Machine-learning estimates, not calculations

1. β-Ga2O3, Zn_Ga-O_i pair: ML-estimated HSE06 neutral-state association energy 1.29 eV
2. baddeleyite-type HfO2, Mn interstitial beside a Ta atom occupying a Hf site: ML-HSE06 binding energy (positive if they attract) (Ta_Hf(0) + Mn_i(-1) → Ta_Hf–Mn_i(-1)) 0.47 eV
3. wurtzite GaN [P63mc], As_Ga-Be_i pair: ML-predicted HSE06 stabilization energy of the pair in As_Ga(0) + Be_i(+2) + e⁻ → As_Ga–Be_i(+1) 1.14 eV
4. diamond cubic Si [Fd-3m], empty Si lattice site immediately neighbouring interstitial C: surrogate HSE06 binding energy evaluated at the conduction band's bottom 2.72 eV